Approximate values from a learned model for materials that may not exist:

* ordered Gd₂W₁.₇₅Mo₁.₂₅O₁₂ (P4/mbm): ML-r2SCAN meta-GGA low-frequency dielectric constant 7.7
* Ag1 B1 Cu1 Ga1 S4 (P222₁): ML-r2SCAN meta-GGA low-frequency dielectric constant 9.5